A fitted model's guesses for known or invented materials

Task: estimate the ML-r2SCAN on a learned potential's paths result for migration of the Pd vacancy in Pd21Zn8Pu3 (P-6m2) (path: the easiest).
Answer: migration barrier 0.9 eV

Q: What does ML-r2SCAN on a learned potential's paths give for migration of the Te vacancy in Te3Sn (P63/mmc) (path: the easiest)?
A: The migration barrier is 0.4 eV.